Machine-learning estimates, not calculations

Pm-3n V3Ge(110) on Fm-3m Al(110) | ML-estimated r²SCAN+rVV10 | work of separation 4.5 J/m²
tin(100) (I4_1/amd)/dinickel silicide (001) (Pnma) interface | ML-estimated r²SCAN+rVV10 | work of separation 2.4 J/m²